K2CuNiF6 in I4/mmm, tetragonal | ML-hybrid DFT (HSE06) | estimated band gap: 3.96 eV